These calculated values have been blurred a little, so none is exact

beta-Ga2O3, nearest-neighbor pair of an extra, interstitial lithium atom and nitrogen at an oxygen site; approximate HSE06; neutral complex dissociation energy: 1.95 eV
diamond (C), boron substituting for carbon next to silicon on the carbon site; approximate HSE06; Fermi-level-dependent binding energy at the valence band's top: 0.83 eV
monoclinic ZrO2 [P21/c], Al-on-Zr substitution paired with La at a site normally held by Zr at nearest-neighbour distance; approximate HSE06; pair binding energy for a Fermi level at the conduction band's bottom: 0.23 eV
silicon, Ag-on-Si substitution immediately neighbouring an extra H atom between lattice sites; approximate HSE06; pair binding energy for a Fermi level at the valence band's top: 0.71 eV
ferroelectric orthorhombic HfO2, 1NN complex of La substituting for Hf with one La atom in place of a host Hf atom; approximate HSE06 (remark: the host may rearrange around La_Hf–La_Hf(+2); the host may rearrange around La_Hf(+2)); binding energy (positive if they attract) (Fermi level at the host's own trapped hole's level): 0.59 eV
wurtzite ZnO [P63mc], substitutional F on the O site immediately neighbouring substitutional Cu on the Zn site; approximate HSE06; binding energy with pair and constituents neutral: 0.04 eV
wurtzite GaN, B on Ga's site next to Fe on Ga's site; approximate HSE06; binding energy (positive if they attract) (between neutral defects): 0.23 eV